Output of a DFT surrogate for materials that may not exist (not simulated directly):

1. Ia-3 Gd2O3(110) on Pm-3m SrTiO3(110): ML-r2SCAN+rVV10 with HSE06 band edges (remark: 4f levels left out) VBO (Gd2O3 relative to SrTiO3) -0.1 eV
2. amorphous W42Al37Si21 oxide: ML-DFT-r2SCAN (remark: a learned potential made the glass) static k value 6.7